Properties predicted by machine learning for possibly hypothetical materials (not simulated directly):

According to ML-r2SCAN+rVV10 shifted to the HSE06 gap, the yttrium zinc selenide Y2ZnSe4 in Pnma, #62 has a refractive index along the c axis at 589 nm of 2.66.
At the ML-r2SCAN level, Gd2CuSi3Ge8O26 in Pmmm, #47 shows a T_Debye of 576 K.
At the ML-r2SCAN level, Sc3TiPt12 in P4/mmm shows an imaginary part of the interband dielectric function at 1.5 eV of 28.0.
At the ML-r2SCAN level, Fr2SnBr2F4 in I4/mmm shows a crystal binding energy relative to isolated atoms of 3.65 eV atom⁻¹.
At the ML-r2SCAN+U level, Cs4MnCrGaO7 in P4/nmm, #129 shows a predicted direct-gap volume deformation potential aV of -0.77 eV.
At the ML-r2SCAN+U level, SnLaClO4 in Cmcm (at 300 K) shows a heat-capacity-weighted relative anharmonic linewidth (% of phonon frequency) of 2.70.
At the ML-r2SCAN level, the Sc-Zr-Ni-Zn compound ScZrNiZn in F-43m, #216 shows an imaginary part of the interband dielectric function at 0.75 eV of 43.4.
At the ML-r2SCAN level, Y2Ti2O5Te2 in Pmmn, #59 shows an Eb (electron polaron) of 111 meV.
At the ML-HSE06 level, Hf2MnV4CuO10 in P21/m shows a maximum magnetic moment on an individual atom of 4.0 Bohr magnetons.
According to ML-r2SCAN, the samarium uranium sulfide Sm2US5 in Pnma, #62 has a K/G of 1.88.
According to ML-r2SCAN, the Co-Ni-Sn compound Co3Ni2Sn in Cmmm, #65 has a T_Debye of 409 K.
At the ML-r2SCAN level, Zn5Cu10Ir3Pt6 in Imm2 shows an E_coh (SOC) of 4.21 eV atom⁻¹.
According to ML-r2SCAN+rVV10, C5H9NO2 in P212121, #19 has a c-axis hole effective mass of 9.6 m_e.
According to ML-r2SCAN, the calcium nickel nitride Ca2NiN2 in I4/mmm, #139 has a density-of-states mass md* for holes of 4.2 m_e.
According to ML-r2SCAN + SOC, AlGeF7 in P21/m, #11 has an energy separation of the spin-split valence bands of 0.00 meV.
According to ML-r2SCAN, the Hf-Co-Ga compound Hf6Co7Ga16 in Fm-3m, #225 has a predicted Eg (with SOC) of 0.00 eV.